Compound  Space group  Theory  Electron effective mass [m₀]
Rb3Se2SO6F3  Pc, no. 7  ML-DFT-r2SCAN  4.0
CdPuCl6  C2/m, no. 12  ML-r2SCAN+rVV10  13.2
NiBrF5  P-1  ML-r2SCAN+U  3.4
Rb5NbO4F2  P-3m1, no. 164  ML-DFT-r2SCAN  0.59
RbCdAlF6  Imma, no. 74  ML-DFT-r2SCAN  0.61
K3Mg2AsO6  C2/m, no. 12  ML-DFT-r2SCAN  0.46
Dy3CrO6  R-3, no. 148  ML-DFT-r2SCAN  4.2
LaHfF7  P21, no. 4  ML-DFT-r2SCAN  16.6
RbAgZnBr4  P21/m, no. 11  ML-r2SCAN+rVV10  0.36
NdCoB5O10  P21/c, no. 14  ML-r2SCAN+U  47
PbZn4Se5  P-1, no. 2  ML-r2SCAN+rVV10  0.37
Sr(PF6)F  P-1, no. 2  ML-DFT-r2SCAN  0.64
Cs2Ba9Sb2P4O8  P4mm, no. 99  ML-r2SCAN+rVV10  0.75
Sr12Al14O33  P1  ML-DFT-r2SCAN  0.50
K2HfBr6  Fm-3m  ML-r2SCAN+rVV10  1.56
Rb2CaMn8Cl20  P63/m, no. 176  ML-r2SCAN+U+rVV10  5.4
C6H17BClN  P21, no. 4  ML-r2SCAN+rVV10  1.50
MgIn2GeN4  I-42m, no. 121  ML-r2SCAN+rVV10  0.155
Gd2Mn(SiO3)4  P21/c, no. 14  ML-DFT-r2SCAN  14.7
KTl3Si2Br4  P1, no. 1  ML-r2SCAN+rVV10  0.41
InAsS4  P222, no. 16  ML-r2SCAN+rVV10  1.36
MgTiPt2Sb2  I-42d, no. 122  ML-DFT-r2SCAN  1.06
Mg5SrS6  C2/m, no. 12  ML-r2SCAN, without spin-orbit coupling, over all directions  0.44
O20H12Tl3N14S6  P-1, no. 2  ML-r2SCAN+rVV10  17.6
TlBiO2  C2/c, no. 15  ML-r2SCAN+rVV10  0.43
K4Na2BiSb  P-6m2, no. 187  ML-r2SCAN+rVV10  0.128
Ac2Zn2S5  C2/m  ML-DFT-r2SCAN  0.52
Ce2SiCl2  R-3m, no. 166  ML-r2SCAN+rVV10  0.62
Ge12H6O4·2H2O  P-1, no. 2  ML-r2SCAN+rVV10  0.75
Ca9Al6Tl2Bi2O24  R-3c, no. 167  ML-DFT-r2SCAN  0.90
GdCo(PO4)2  P-3m1, no. 164  ML-r2SCAN+U  4.5
Y6Cr2O15  Ccc2, no. 37  ML-DFT-r2SCAN  18.0